{"compound": "Hf2RhAl", "space_group": "P4/mmm", "method": "ML-r2SCAN", "plasma frequency ω_p [eV]": 4.21}
{"compound": "Cs₃SiTe₃", "space_group": "#12", "system": "(001)-oriented surface", "method": "ML-r²SCAN+rVV10", "γ_surf [J m-2]": 0.26}
{"compound": "CuPd(110) on ZnF2(110) (rutile structure)", "method": "ML-r²SCAN+rVV10 with HSE06 band edges", "electron Schottky barrier [eV]": 1.66}
{"compound": "manganese zinc silicide (MnZnSi₄)", "space_group": "#123", "method": "ML-r2SCAN", "formation enthalpy [eV atom⁻¹]": 0.04}
{"compound": "magnesium vanadium oxide (MgV₄O₁₀)", "space_group": "#4", "method": "ML-r²SCAN+U", "average electron effective mass [m0]": 7.4}
{"compound": "C9H3Cl3N4O5", "space_group": "P21", "method": "ML-r²SCAN+rVV10", "predicted energy gap [eV]": 2.30}
{"compound": "Zn2AlO2N", "space_group": "Cmc21", "system": "Ti on Al's site", "method": "ML-HSE06", "remark": "further charges may be stable", "trap level E_t − E_v (+/0) [eV]": 3.18}
{"compound": "AuAl2 on AlGaN2(000-1)", "method": "ML-r2SCAN", "γ_int [J m-2]": 1.18}
{"compound": "amorphous Mg77Bi23 oxynitride with 11% N", "method": "ML-r²SCAN with HSE06's shift", "remark": "a learned potential made the glass; this method failed a lab check", "predicted optical band gap (Tauc) [eV]": 3.07}
{"compound": "barium aluminum tin fluoride (BaAlSn₂F₈)", "space_group": "#2", "system": "300 K", "method": "ML-r²SCAN+U+rVV10", "κ_L (isotopically pure) [W/mK]": 1.04}
{"compound": "Hg2Tl7", "space_group": "C2/m", "system": "(10-1) surface", "method": "an ML model of the study of adsorption in HSE06 (starting from r²SCAN's structures)", "hybrid-DFT (HSE06) adsorption energy for *O [eV]": 1.44}
{"compound": "TiAlN₂ (001) [rock salt (100)] on ScAlO₃ (100)", "method": "ML-r²SCAN+rVV10 with HSE06 band edges", "remark": "this method failed a lab check", "electron Schottky barrier [eV]": 1.61}